Predictions of a model fitted to DFT for possibly hypothetical materials.

Formula & Space group & Functional & m$_h$* [m0] \\
\hline
Rb4MnSnPb2Cl12 & P63/m & ML-r2SCAN+rVV10 & 1.1 \\